Machine-learning estimates, not calculations

ML-estimated r2SCAN+rVV10 run on P213 CoSi(110) on Fddd Sc2Se3(001) (remark: this method failed a lab check: work of separation) finished: interfacial work of separation = 0.9 J/m^2
ML-estimated r2SCAN+rVV10 run on orthorhombic Ag3Sn(100)/CuAu-I-type MnPt(001) interface finished: interfacial work of separation = 2.7 J/m^2
ML-estimated r2SCAN+rVV10 run on Au(001) on BeO(10−10) (wurtzite structure) (remark: this method failed a lab check: a work of adhesion's change between two substrates) finished: interfacial work of separation = 0.6 J/m^2
ML-estimated r2SCAN+rVV10 run on orthorhombic SiSe2(010)/cubic AlAs(110) interface finished: interfacial work of separation = 0.2 J/m^2
ML-estimated r2SCAN+rVV10 run on Fd-3m LaRu2(110) on Pbca ZnAs(010) (remark: this method failed a lab check: work of separation) finished: interfacial work of separation = 2.7 J/m^2
ML-estimated r2SCAN+rVV10 run on tetragonal NbP(101)/orthorhombic VB(111) interface finished: interfacial work of separation = 4 J/m^2
ML-estimated r2SCAN+rVV10 run on MAX-phase V2GaC(0001)/tetragonal FeNi(001) interface finished: interfacial work of separation = 5.5 J/m^2
ML-estimated r2SCAN+rVV10 run on body-centered cubic Na(110)/face-centered cubic Rh(100) interface finished: interfacial work of separation = 1.8 J/m^2
ML-estimated r2SCAN+rVV10 run on tetragonal Nb5Ge3(110)/cubic CoSi(110) interface finished: interfacial work of separation = 4 J/m^2
ML-estimated r2SCAN+rVV10 run on interface between TiAl(101) and ZrSi2(001) (remark: this method has passed no lab check, and failed one on pairs that react) finished: interfacial work of separation = 3.1 J/m^2
ML-estimated r2SCAN+rVV10 run on hexagonal VB2(10-11)/rhombohedral NiCl2(0001) interface (remark: this method failed a lab check: work of separation) finished: interfacial work of separation = 0.4 J/m^2
ML-estimated r2SCAN+rVV10 run on Pm-3m ZrIr3(100) on P4/mmm TiAl(101) finished: interfacial work of separation = 5.8 J/m^2